crystal & functional & interface energy [J/m²] \\
\hline
CdS(0001) with a Ni$_4$B$_3$ overlayer & ML-DFT (r2SCAN) & 1.31 \\
β-Ga$_2$O$_3$(100) with a NbC overlayer & ML-DFT (r2SCAN) & 0.56 \\